A machine-learned model estimated all of the following values to approximate the stated functional; they are not calculations or measurements. Some random noise has been added.

Our ML-predicted r2SCAN estimate of the interfacial work of separation (both surfaces relaxed, impurity retained by the one that binds it more strongly) for a layer of Bi(0001) on a substrate of Ti-terminated TiB2(0001) with 7.1 atoms/nm² of N sandwiched between them (remark: not checked against measurements) is about 0.43 J/m^2.
We report the ML-predicted r2SCAN+rVV10 relaxed work of adhesion for Ta(110) on ZrN(001) with H impurities at 6.7e14 cm⁻² trapped beneath the film (remark: this method has passed no lab check, and failed one on pairs that react) as 2.4 J/m^2.
ML-predicted r2SCAN | the interface between Pb(111) and NaCl(110) containing a sheet density of 5.5e14 S atoms per cm² (remark: not checked against measurements) | relaxed work of separation | 0.39 J/m^2
With exchange and correlation described by ML-predicted r2SCAN, the work of adhesion (energy per area to part the interface into relaxed surfaces, leaving the impurity where the energy is lower) for the interface between W(110) and IrO2(100) containing a sheet density of 8.3e14 C atoms per cm² (remark: not checked against measurements) is 2.31 J/m^2.
Result for VN(110) coated with Cu(001), with 5.6e14 O atoms per square centimetre at the boundary (remark: not checked against measurements), ML-predicted r2SCAN level, relaxed work of adhesion: about 0.92 J/m^2.
With exchange and correlation described by ML-predicted r2SCAN, the relaxed work of separation for an overlayer of Ru(0001) on Ni2B(101) with Cl at a coverage of 2/3 ML at the buried interface (remark: not checked against measurements) is about 0.79 J/m^2.
Within the ML-predicted r2SCAN+rVV10 approximation, the work of separation after relaxation for LaScO3(100) coated with Sr(001), with a sheet density of 1.2e15 B atoms per cm² at the boundary (remark: this method failed a lab check: a work of adhesion's change between two substrates) takes the value 0.8 J/m^2.
Entry for the Mo(110)/LaAlO3(10-14) interface with 12.3 atoms/nm² of B (remark: not checked against measurements): ML-predicted r2SCAN relaxed separation work (lower of the values for leaving the impurity on the film or on the substrate) = 1.2 J/m^2.
We report the ML-predicted r2SCAN relaxed work of separation for the Sn(100)-on-Mo2N(100) interface carrying P at an areal density of 11.9 nm^-2 (remark: not checked against measurements) as 0.3 J/m^2.
For the separation energy per unit area (after relaxation, impurity kept on the side that minimizes the energy) of the Ni(111)/Ta-terminated ε-TaN-type TaN(0001) junction incorporating S at a coverage of 0.15 ML (remark: not checked against measurements), ML-predicted r2SCAN yields 3.9 J/m^2.
Entry for the interface between Rh(111) and MoN(10-11) containing 6.2 C atoms per square nanometre (remark: this method has passed no lab check, and failed one on pairs that react): ML-predicted r2SCAN+rVV10 relaxed work of separation (cost per unit area of detaching the film, with the impurity on the more favourable face) = 3.6 J/m^2.
Applied to C-terminated WC(0001) coated with In(101), with Ti at 3.0 atoms per nm² at the boundary (remark: not checked against measurements), ML-predicted r2SCAN gives the relaxed film-substrate work of separation as 2.2 J/m^2.
For a system consisting of the Ag(111)/TaN-terminated Ta2N(-12-11) interface after the addition of 1.2e15 F atoms per square centimetre (remark: this method has passed no lab check, and failed one on pairs that react), the ML-predicted r2SCAN+rVV10 work of adhesion (energy per area to part the interface into relaxed surfaces, leaving the impurity where the energy is lower) is 0.6 J/m^2.
As for the TiAl(101)/Pd-terminated PdCoO2(0001) interface after the addition of 8.8 C atoms per square nanometre (remark: this method has passed no lab check, and failed one on pairs that react), the separation energy per unit area (after relaxation, impurity kept on the side that minimizes the energy) with ML-predicted r2SCAN+rVV10 comes out at 4.5 J/m^2.
In the ML-predicted r2SCAN+rVV10 description of an overlayer of Pt(111) on rutile-type GeO2(110) with a sheet density of 5.6e14 Cr atoms per cm² at the buried interface (remark: this method failed a lab check: a work of adhesion's change between two substrates), the relaxed interfacial work of separation is 1.62 J/m^2.
As for an interface holding 1.1e15 H atoms per square centimetre between Cr(110) and NiGe(011) (remark: this method has passed no lab check, and failed one on pairs that react), the work of separation after relaxation with ML-predicted r2SCAN+rVV10 comes out at 1.9 J/m^2.
